At the ML-r²SCAN+rVV10 with HSE06 band edges level, Fm-3m PoO2(110) covered by Fm-3m Ag(110) (remark: this method failed a lab check) shows an electron barrier of -0.04 eV. According to ML-r²SCAN with HSE06 band edges, the Al_In defect in tetragonal CsIn3 [#119] (under the most favorable growth conditions for the defect) (remark: further charges may be stable) has a formation energy with Fermi level in mid gap of 0.20 eV. According to ML-r²SCAN, tetragonal Rb2PdCl2F4 [#139] has a mean electron effective mass of 0.91 m_e. According to an ML model of the study of adsorption in HSE06 (starting from r²SCAN's structures), the (102) surface of HfZrSnO6 [P-1] has an adsorption energy of OH by HSE06 of 1.18 eV. At the ML-HSE level, the Pr_Sr defect in trigonal Sr5Ta4O15 [#165] (remark: further charges may be stable; 4f levels left out) shows a transition level above valence band (+1/0) of 4.64 eV. At the ML-r²SCAN level, an amorphous SiO2/HfO2 stack with an oxide layer whose cations are 50% barium and 50% germanium (remark: a learned potential made the glass; this method failed a lab check; the HfO2 is largely crystalline) shows a threshold shift of -0.804 V. According to ML-r²SCAN, the (112) face of monoclinic Sr3Zn7Au4 [#12] has an adsorption energy of OOH by r2SCAN of 2.01 eV. At the ML-r²SCANh level, Lu2ZnO4 [Cmc21] (remark: without LO-TO splitting) shows a highest zone-center phonon frequency of 650 cm-1.